Estimates, from a fitted model

For each compound: ML-estimated band gap [eV]; ML-estimated modulus of compression [GPa]; ML-estimated rigidity [GPa]; ML-estimated formation enthalpy [eV/atom]; ML-estimated electronic dielectric constant
calcium nitride chloride 3.05, 66, 43.3, -1.81, 4.0
CdBaB2O5 3.96, 64, 26.1, -2.60, 3.0
As2Br3Hg4 1.63, 26.8, 11.2, -0.37, 7.4
GaIn2N3 1.47, 146, 72, -0.28, 6.2
LiEuAsSe4 (Ama2, orthorhombic) 1.38, 31.8, 13.9, -1.04, 8
SnCl1.97O0.03 3.76, 24.8, 9.2, -1.11, 4.7
LuEu3LaLi2F17 4.38, 72, 32.9, -4.02, 2.3
SrZn2TeO6 (C2/c, monoclinic) 3.58, 112, 46.9, -1.97, 3.4
PrCrS0.05O2.95 (Pnma) 3.01, 189, 102, -3.14, 5.0
SnMnO2 2.03, 61, 31.2, -1.70, 5.9
Cs0.4Rb0.6SnI3 (Pnma, orthorhombic) 1.62, 13.6, 7.2, -0.99, 5.5
Rb5Li6(AlSe2)11 3.65, 26.7, 13.0, -1.33, 4.2
CH5N2GeCl0.15Br2.85 3.01, 10.6, 5.9, -0.42, 3.1
GaS0.8Se0.2 2.48, 34.2, 20.9, -1.02, 6.6
Sn3CdCs2O8 3.37, 80, 34.3, -1.88, 3.4
Ba0.8Mg0.2SnS2 2.12, 35.4, 19.1, -1.37, 6.7